ML-r2SCAN+rVV10 predicts that a (110)-oriented BiNbO4 surface (space group Pbcn, No. 60) has an ionisation energy of 6.17 eV.
ML-HSE06 gives Sr7CaMn3Ru5O24 (space group Cm) an estimated electronic band gap of 0.57 eV.
ML-r²SCAN gives La2Ni3PtGa4 (space group P-4m2, No. 115) a formation energy of -0.69 eV atom⁻¹.
ML-r²SCAN gives Sr2PbHfO6 (space group P21/c) a CBM effective mass of 0.61 m0.
ML-r2SCAN+rVV10 with HSE06 band edges gives RuAl(110) on Si2N2O(010) (sinoite structure) an n-type Schottky barrier of 4.14 eV.
ML-r2SCAN+U predicts that Li6Mg3CrGe2O12 (space group P1, No. 1) has an estimated electronic band gap of 2.45 eV.
ML-r²SCAN gives a (11-22)-oriented Si2O(BO3)2 surface (space group P321, No. 150) a surface energy of 1.03 J/m2.
ML-r2SCAN+rVV10 predicts that AgAuV2S4 (space group P-3m1) (remark: without LO-TO splitting) has a highest phonon wavenumber at q = 0 (without LO–TO splitting) of 469 cm^-1.
ML-r2SCAN+rVV10 gives ScSiGe3As9 (space group Pm, No. 6) an estimated electronic band gap of 0.44 eV.
ML-r²SCAN gives BaB2S4 (space group Cccm, No. 66) (300 K) an isotopically pure lattice thermal conductivity of 7.6 W/(m K).
ML-r²SCAN predicts that the (100) surface of Nd2S3 (space group Pnma) (remark: 4f levels left out) has an ionisation energy of 6.26 eV.
ML-r²SCAN gives Sr3Si4P6 (space group P21/m) an estimated electronic band gap of 0.72 eV.